Task: estimate the ML model of a dielectric-dependent hybrid + SOC result for the NaTa₀.₇₅Sb₀.₂₅O₃/PbTiO₃ interface grown on LaAlO₃(001) (remark: this method failed a lab check).
Answer: valence band lineup (first layer measured from the second layer) -1.93 eV

Task: estimate the ML-r2SCAN+rVV10 result for MnAlP2Se6 [C2].
Answer: effective hole mass 1.32 m₀

Task: estimate the ML-r²SCAN result for AlV4CoAgIr [R3m].
Answer: ρ(300 K) 75 uOhm cm

Task: estimate the ML-r²SCAN result for Pd₂RhAl₂ [Immm].
Answer: estimated band-gap energy 0.00 eV

Q: What does ML-HSE06 on a learned potential's paths give for Be migration by the interstitial mechanism in CaBeGeCN4 [P21/c] (charge: 2, path: the easiest)?
A: The migration energy ΔEm is 0.67 eV.

Q: What does ML-r2SCAN+rVV10 give for a film of cubic MgAl₂O₄(100) on fcc Au(111), fit 2 (remark: this method failed a lab check)?
A: The work of separation is 1.15 J/m2.

Task: estimate the ML-r²SCAN result for gadolinium(III) fluoride (GdF₃) [Pmmn].
Answer: electronic dielectric constant 2.72

Q: What does ML-r²SCAN give for TiTa₃ [Immm]?
A: The formation energy per atom is 0.06 eV/atom.

Q: What does ML-HSE06 give for H at an interstitial site (Hᵢ) in BaP₃ [C2/m] (remark: further charges may be stable)?
A: The donor level (+1/0) above Ev is 1.12 eV.

Q: What does ML-r²SCAN give for the (0 0 1) surface plane of CsRuIr₂Cu₃ [F222]?
A: The surface energy γ is 0.19 J/m2.

Q: What does ML-r2SCAN+U give for MgFe₂(SeO₃)₄ [P2/c]?
A: The effective mass of electrons is 29 m₀.

Q: What does ML-HSE06 on a learned potential's paths give for Ba migration by the vacancy mechanism in Ba3(O2)4 [C2/m] (charge: 1, path: the easiest)?
A: The migration energy ΔEm is 0.93 eV.

Task: estimate the ML-r2SCAN+rVV10 result for TaNi₂Se₃ (2L) (remark: this method failed a lab check).
Answer: work of separation 0.343 J/m2

Task: estimate the ML-HSE06 result for MoSn₁₅Ge₃₁Cu₁₆P [P1].
Answer: estimated band-gap energy 0.00 eV

Task: estimate the ML-r²SCAN result for Ba₄Mg₅InGa₂Ag₅ [Amm2].
Answer: plasma frequency ωp 2.93 eV

Q: What does ML-r²SCAN give for Co₇₈Zr₇Al₆Si₉ glass (remark: a learned potential made the glass)?
A: The formation energy is -0.08 eV/atom.

Q: What does ML-r2SCAN+rVV10 give for P42/mnm MgF2(110) on I41/amd CaCrO4(100) (remark: this method failed a lab check)?
A: The work of separation is 0.77 J/m2.

Task: estimate the ML-r²SCAN result for the (101̄4) surface plane of CaIn [P6₃/mmc].
Answer: vacuum work function 3.14 eV

Q: What does ML-r2SCAN+rVV10 give for Cr(110) on Pt-ended PtCoO2(0001) (delafossite structure) (remark: this method failed a lab check)?
A: The work of separation is 5.97 J/m2.

Q: What does ML-RPBE give for the (011̄1) surface plane of Sc₃Hf₄NbN₈ [R3̄m]?
A: The HCOO adsorption energy using the revised PBE functional of Hammer, Hansen and Nørskov is -2.77 eV.

Q: What does ML-r2SCAN+rVV10 give for amorphous Al66Hf17La11Nb6 oxide (remark: a learned potential made the glass)?
A: The mass density (ρ) is 5.04 g cm⁻³.

Q: What does ML-r²SCAN give for Mg₂Al₂Se₄S [P3m1]?
A: The effective hole mass is 1.80 m₀.

Task: estimate the ML-r2SCAN+rVV10 with HSE06 band edges result for the Hf(0001)/M′-fergusonite-structured YTaO₄(1̄11) interface.
Answer: n-type Schottky barrier height 1.23 eV

Q: What does ML-r2SCAN+rVV10 give for the Fe(110)/Sr-terminated orthorhombic perovskite-structured SrHfO₃(101) interface (remark: this method failed a lab check)?
A: The work of separation is 1.35 J/m2.